Machine-learning estimates, not calculations

{"compound": "TiRe(100) (Pm-3m) grown on CaF2(110) (Fm-3m)", "method": "ML-r²SCAN+rVV10", "remark": "this method failed a lab check: work of separation", "work of separation [J/m²]": 0.77}
{"compound": "Ta3B2(110) (P4/mbm) grown on Na3P(0001) (P6_3/mmc)", "method": "ML-r²SCAN+rVV10", "remark": "this method failed a lab check: work of separation", "work of separation [J/m²]": 1.68}
{"compound": "Nb3Au(100) (Pm-3n) grown on Nb3Al2C(100) (P4_132)", "method": "ML-r²SCAN+rVV10", "work of separation [J/m²]": 4.61}
{"compound": "P4/mmm Ba2Nb5O9(001) on I4/mcm W2B(211)", "method": "ML-r²SCAN+rVV10", "work of separation [J/m²]": 2.02}
{"compound": "R-3m NaHoS2(0001) on F-43m SiGe(110)", "method": "ML-r²SCAN+rVV10", "work of separation [J/m²]": 0.34}
{"compound": "SrF2(110) (fluorite type) covered by Os(0001)", "method": "ML-r²SCAN+rVV10", "remark": "this method failed a lab check: a work of adhesion's change between two substrates", "work of separation [J/m²]": 0.49}
{"compound": "CrB(021) (Cmcm) grown on Cu(110) (Fm-3m)", "method": "ML-r²SCAN+rVV10", "work of separation [J/m²]": 4.82}
{"compound": "NbN(100) (Fm-3m) grown on Ti2GaN(10-10) (P6_3/mmc)", "method": "ML-r²SCAN+rVV10", "work of separation [J/m²]": 1.37}
{"compound": "GdTaO4(001) (P2/c) grown on GaAs(110) (F-43m)", "method": "ML-r²SCAN+rVV10", "work of separation [J/m²]": 0.66}
{"compound": "AuSn(0001) (P6_3/mmc) grown on TmMg(110) (Pm-3m)", "method": "ML-r²SCAN+rVV10", "work of separation [J/m²]": 2.97}
{"compound": "ZnSiO3(100) (C2/c) grown on CdBr2(0001) (P6_3mc)", "method": "ML-r²SCAN+rVV10", "work of separation [J/m²]": 0.31}
{"compound": "I4/mmm In(110) on I4/mmm MoSi2(110)", "method": "ML-r²SCAN+rVV10", "work of separation [J/m²]": 1.63}
{"compound": "La(001) on WSi2(001) (molybdenum disilicide structure)", "method": "ML-r²SCAN+rVV10", "remark": "this method has passed no lab check, and failed one on pairs that react", "work of separation [J/m²]": 3.28}
{"compound": "HfSi(210) (Pnma) grown on NiGe(001) (Pnma)", "method": "ML-r²SCAN+rVV10", "work of separation [J/m²]": 2.93}
{"compound": "WSi2(110) (I4/mmm) grown on VIr3(111) (Pm-3m)", "method": "ML-r²SCAN+rVV10", "work of separation [J/m²]": 5.24}
{"compound": "NiAs(10-11) (P6_3/mmc) grown on CaTi2O4(010) (Cmcm)", "method": "ML-r²SCAN+rVV10", "work of separation [J/m²]": 2.11}
{"compound": "Al2O3(01-12) (R-3c) grown on Ga2O3(10-11) (R-3c)", "method": "ML-r²SCAN+rVV10", "work of separation [J/m²]": 2.18}
{"compound": "LaSn3(110) (Pm-3m) grown on ZrSe2(0001) (P-3m1)", "method": "ML-r²SCAN+rVV10", "remark": "this method failed a lab check: work of separation", "work of separation [J/m²]": 0.9}
{"compound": "Ti2GaN(0001) (P6_3/mmc) grown on CdS(0001)B (P6_3mc)", "method": "ML-r²SCAN+rVV10", "remark": "this method failed a lab check: work of separation", "work of separation [J/m²]": 3.78}
{"compound": "SiC2N4(100) (Pn-3m) grown on Ba2ZnAs2(010) (Ibam)", "method": "ML-r²SCAN+rVV10", "work of separation [J/m²]": 0.83}
{"compound": "MnPt(001) (P4/mmm) grown on Si(110) (Fd-3m)", "method": "ML-r²SCAN+rVV10", "remark": "this method failed a lab check: work of separation", "work of separation [J/m²]": 3.52}
{"compound": "RuAl(100) (Pm-3m) grown on PdP2O6(010) (Pmna)", "method": "ML-r²SCAN+rVV10", "remark": "this method failed a lab check: work of separation", "work of separation [J/m²]": 1.77}
{"compound": "MnPt(110) (P4/mmm) grown on Ta3N5(001) (Cmcm)", "method": "ML-r²SCAN+rVV10", "remark": "this method failed a lab check: work of separation", "work of separation [J/m²]": 2.38}
{"compound": "P42/mnm TaO2(101) on Pbcn MgNb2O6(100)", "method": "ML-r²SCAN+rVV10", "remark": "this method failed a lab check: work of separation", "work of separation [J/m²]": 1.64}